Estimated by a model fitted to DFT

anatase titanium(IV) oxide (I4$_1$/amd), Pt hopping between interstitial positions, +4 charge state
functional: surrogate r²SCAN
migration barrier: 1.85 eV